Ca5Au2Bi in I4/mcm
functional: ML-DFT (r2SCAN)
bulk modulus K: 37.5 GPa

Cd3As4S3Br3 in Pnma, #62, H_i
functional: ML-r²SCAN with HSE06 band edges
remark: further charges may be stable
E(+/0) - E_VBM: 1.28 eV

Ho on top of GaSb(110)
functional: ML-r²SCAN with HSE06 band edges
remark: this method failed a lab check; 4f levels left out
Schottky barrier height for electrons: 0.24 eV

CaYScGeO6 in P21, (11-2) surface
functional: ML-r²SCAN+rVV10
surface energy γ: 1.64 J m⁻²

interface of β-AlGaO3 with β-In0.5Al0.5GaO3 on β-Ga2O3(−201)
functional: an ML model of a dielectric-dependent hybrid + SOC
remark: this method failed a lab check
VBO (first layer relative to the second layer): -0.58 eV

Ti3SnO8 in P-1, #2, Ti–Sn antisite pair, charge: 0
functional: ML-DFT (r2SCAN)
close anti-site pair energy: -0.26 eV

AlPSe3 homobilayer
functional: ML-r²SCAN+rVV10
remark: this method failed a lab check
energy per unit area required to separate the layers: 0.251 J m⁻²

CuZr2N3 (10-10) in P63/mmc, #194
functional: ML-r²SCAN+rVV10
ionisation energy: 4.42 eV

SrAgSi in C2, #5
functional: ML-DFT (r2SCAN)
electrical resistivity at 300 K: 62 μΩ cm

ZrRhZn in Pnma, #62
functional: ML-DFT (r2SCAN)
estimated band gap: 0.00 eV

SrCaSn in Pnma, (100) surface
functional: an ML model of the study of adsorption in HSE06+D4 (starting from r²SCAN+rVV10's structures)
energy of adsorption of sulfur from D4-corrected HSE06: -2.32 eV

Sr3LaWN5 in P1, (1-10) surface, from the bulk band edges
functional: ML-DFT (r2SCAN)
ionisation energy: 2.42 eV

interface of β-Ga0.5Al1.5O3 with β-Ga1.75In0.25O3 on β-Ga2O3(001)
functional: an ML model of a dielectric-dependent hybrid + SOC
remark: this method failed a lab check
CBO (second layer relative to the first layer): -1.43 eV

GaNO4 (110) in C2221, #20, from the bulk band edges
functional: ML-DFT (r2SCAN)
ionisation energy: 8.62 eV

cobalt triphosphide in Im-3, #204, O_P
functional: ML-hybrid DFT (HSE06)
remark: further charges may be stable
acceptor ionization energy (0/-): 0.02 eV

amorphous Te-Hf-Ga (15 at.% Hf and 3 at.% Ga, balance Te)
functional: ML-r²SCAN with HSE06's shift
remark: a learned potential made the glass; this method failed a lab check
estimated band gap energy by the Tauc method: 0.79 eV

iron diarsenide in Pnnm, #58
functional: ML-DFT (r2SCAN)
direction-averaged coefficient of linear thermal expansion (CLTE) at 300 K: 8.1 ppm/°C

Sr2BiSbO6 (010) in P21/c, #14
functional: ML-DFT (r2SCAN)
ionisation energy: 5.63 eV

NaSmTe2 in Cm, #8, at 300 K
functional: ML-r²SCAN+rVV10
isotope-pure lattice thermal conductivity (LTC): 1.92 W/m·K

Mg3Al14O24 in Cm
functional: ML-r²SCAN+rVV10
estimated band gap: 5.21 eV

Ba2CdS3 in Pnma, #62
functional: ML-r²SCAN+rVV10, averaged at 300 K
mean hole effective mass m_h*: 1.50 m0

Ti3Sb (100) in Pm-3n, #223
functional: ML-RPBE
energy of carbon adsorption with the revised Perdew–Burke–Ernzerhof (RPBE) functional: 0.54 eV

Sr3CoTaO7 in Aea2, #41, at 300 K
functional: ML-r²SCAN+U
isotope-pure lattice thermal conductivity (LTC): 3.4 W/m·K

NaSnS2 (10-11) in R-3m, #166
functional: ML-DFT (r2SCAN)
surface energy γ: 0.27 J m⁻²

interface of Al0.9375In0.0625N with Ga0.4375Al0.5625N on In0.375Al0.625N(10−10)
functional: ML-HSE06 + SOC
remark: this method failed a lab check
VBO (first layer relative to the second layer): -0.19 eV

Cs3VTe3S in Pnma, #62, temperature: 300
functional: ML-r²SCAN+rVV10
isotopically pure average lattice thermal conductivity at 300 K (r2SCAN, BTE): 0.261 W/m·K

Sc2MgSiTe6 (01-15) in R-3, #148
functional: ML-DFT (r2SCAN)
surface energy γ: 0.25 J m⁻²

BaSeS3 in Pnma, #62
functional: ML-r²SCAN+rVV10
E_form: -1.05 eV per atom

amorphous zinc tungsten potassium oxide (Zn0.78W0.16K0.06O1.29)
functional: ML-r²SCAN with HSE06's shift
remark: a learned potential made the glass; this method failed a lab check
estimated band gap energy by the Tauc method: 3.31 eV

bismuth vanadate in I41/a, #88, Bi–V antisite pair, charge: 0
functional: ML-DFT (r2SCAN)
close anti-site pair energy: 3.18 eV

rock salt-type ScN(001)/Rh(111) interface
functional: ML-r²SCAN+rVV10 with HSE06 band edges
Schottky barrier height for electrons: 0.10 eV

La2NiCoO6 in R-3, #148
functional: ML-r²SCAN+U
remark: without LO-TO splitting
highest optical phonon frequency at Γ: 604 cm⁻¹